According to ML-r2SCAN+rVV10 and HSE06, triclinic copper tantalum fluoride (CuTa$_2$F$_{12}$) [P$\bar{1}$, triclinic] has an α$_e$ of 14 Å³ per formula unit.

According to ML-HSE06, tetragonal Ca$_{15}$RhO$_{32}$ [I4/mmm, tetragonal] has an α$_e$ of 51 Å³ per formula unit.

At the ML-r2SCAN and r2SCAN+rVV10 level, triclinic Mg$_3$SiAg$_6$Ge$_2$Te$_{12}$ [P$\bar{1}$, triclinic] shows an α$_e$ of 85 Å³ per formula unit.

At the ML-HSE06 level, cubic rubidium yttrium neptunium oxide (Rb$_2$YNpO$_6$) [Fm$\bar{3}$m, cubic] shows an α$_e$ of 18 Å³ per formula unit.